Surrogate-model predictions

At the ML-predicted HSE06 level, a Cl atom occupying a C site next to an extra, interstitial N atom in 3C-SiC (remark: shallow levels aren't counted) shows a ε(+2/+1) − E_V of 1.74 eV.
According to ML-HSE06, Si replacing a B atom next to a Li_i interstitial in cubic BN (remark: shallow levels aren't counted) has an energy of the +2/0 transition above the valence band top of 4.05 eV.
At the ML-predicted HSE06 level, Li on Hf's site next to interstitial Li in Hf0.5Zr0.5O2 in hafnia's polar orthorhombic form, with Hf and Zr in alternate (001) planes shows a complex binding energy for total charge -2 of 1.47 eV.
At the surrogate HSE06 level, Na on Ga's site next to interstitial N in wurtzite GaN shows a binding energy (positive if they attract) (Na_Ga(-1) + N_i(+1) → Na_Ga–N_i(0)) of 2.23 eV.
At the ML-HSE06 level, Ti substituting for Hf and the H interstitial on neighbouring sites in monoclinic HfO2 shows a neutral complex dissociation energy of 2.28 eV.
At the estimated HSE level, vanadium at an interstitial site adjacent to a Zn dopant on a Zr site in monoclinic ZrO2 in P21/c shows a binding energy of the complex for neutral pair from neutral constituents (> 0 is attractive) of 6.68 eV.
According to estimated HSE06, a complex of Se substituting for C and a single Al atom replacing C at nearest-neighbour separation in diamond (remark: shallow levels aren't counted) has a +1/0 thermodynamic level (from VBM) of 3.99 eV.
At the ML-predicted HSE06 level, an interstitial Co atom adjacent to Zn occupying one Ga site in zinc-blende GaSb shows a complex binding energy for total charge 0 of 0.36 eV.
According to ML-HSE06, Sr substituting for Si and interstitial C side by side in α-quartz SiO2 in P3221 has a binding energy (positive if they attract) (Sr_Si(-2) + C_i(+1) → Sr_Si–C_i(-1)) of 3.48 eV.
According to ML-predicted HSE06, substitutional B on the Sc site directly beside B at a site normally held by Sc in C-type Sc2O3 (remark: shallow levels aren't counted) has a ε(+1/0) − E_V of 1.05 eV.
According to surrogate HSE06, N on O's site next to Na on Ge's site in rutile GeO2 (remark: shallow levels aren't counted) has a E(-2/-3) − E_VBM of 2.08 eV.
At the surrogate HSE06 level, a complex of Ti occupying one Ga site and one Nb atom in place of a host Ga atom at nearest-neighbour separation in monoclinic Ga2O3 shows a binding energy for all-neutral constituents of 0.03 eV.
At the ML-HSE06 level, a nearest-neighbor pair of Zn at a Sn site and Cu at a Sn site in rutile SnO2 in P42/mnm shows a stabilization energy of the pair in Cu_Sn(-1) + Zn_Sn(-2) → Cu_Sn–Zn_Sn(-3) of -0.05 eV.
At the surrogate HSE06 level, the first-neighbour pair formed by a single In atom replacing Si and the Si_N substitutional defect in β-Si3N4 (remark: shallow levels aren't counted) shows a E(+4/+3) − E_VBM of 0.51 eV.
At the ML-predicted r2SCAN level, S_int carrying total charge -2 in zinc-blende ZnSe shows an activation energy for migration of 1.05 eV.
According to surrogate HSE06, W on Zn's site next to interstitial H in zinc-blende ZnS (remark: shallow levels aren't counted) has a ε(0/-1) − E_V of 2.69 eV.
According to ML-estimated HSE06, the +2 state of Ag interstitial in ZnTe in F-43m (zinc-blende) has a long-range migration barrier of 0.44 eV.
At the ML-predicted HSE06 level, Sc on the Ga sublattice and Ti at a site normally held by In side by side in In0.5Ga0.5As, with In and Ga in alternate (001) planes (the real alloy is mostly random) shows a complex binding energy for total charge +1 of 0.04 eV.
According to ML-HSE06, carbon migration by the vacancy mechanism in InP in F-43m (zinc-blende, on P's site, paired with a vacancy of P, charge 0) has a migration barrier of 2.38 eV.
At the ML-HSE06 level, the 0 state of Mn on interstitial sites in germanium shows a long-range migration barrier of 0.31 eV.
At the surrogate r2SCAN level, Au interstitial carrying total charge -1 in rhombohedral LiTaO3 shows a migration energy of 1.12 eV.
At the surrogate r2SCAN level, Se_N with a neighbouring V_N in rock-salt TiN shows a migration energy of 3.68 eV.
According to ML-predicted HSE06, a complex of Li substituting for Ti and I on the O sublattice at nearest-neighbour separation in rutile TiO2 (remark: shallow levels aren't counted) has a position of the 0/-2 level above the VBM of 1.11 eV.
According to ML-predicted HSE06, the nearest-neighbour configuration of a single Ti atom replacing Ga and one Cl atom in an interstitial position in zinc-blende GaP (remark: shallow levels aren't counted) has a +2/+1 ionization level above the VBM of 0.54 eV.